Machine-learning estimates, not calculations

compound, method, remark, work of separation [J/m²]
cubic Li2S(110) on orthorhombic inverse perovskite Sr3SiO(100), estimated r2SCAN+rVV10, -, 0.63
trigonal PtSe2(0001) on cubic MgAg(100), estimated r2SCAN+rVV10, -, 1.32
La(001) in contact with HfO2(001) (tetragonal zirconia structure), estimated r2SCAN+rVV10, this method failed a lab check: a work of adhesion's change between two substrates, 1.64
tetragonal BaWO4(112) on defect chalcopyrite ZnAl2Se4(100), estimated r2SCAN+rVV10, -, 0.43
Pm-3n Nb3Pt(110) on P21/m NbSe3(001), estimated r2SCAN+rVV10, -, 3.29
face-centered cubic Al(111) on rhombohedral RbTmO2(0001), estimated r2SCAN+rVV10, this method failed a lab check: work of separation, 0.33
inverse perovskite Ti3InN(100) on NaCl-type TbAs(100), estimated r2SCAN+rVV10, -, 2.77
CsCl-type TbMg(111) on cubic LuRh2(111), estimated r2SCAN+rVV10, -, 3.88
hexagonal Zr(0001) on rutile-type IrO2(101), estimated r2SCAN+rVV10, -, 6.47
tetragonal ZrH2(101) on post-perovskite CaPtO3(001), estimated r2SCAN+rVV10, this method failed a lab check: work of separation, 2.82
cubic ScPd3(110) on pyrochlore-type La2Zr2O7(110), estimated r2SCAN+rVV10, this method failed a lab check: work of separation, 1.42
I4/mcm Ta2Ni(110) on P6322 Ni3N(10-11), estimated r2SCAN+rVV10, -, 5.52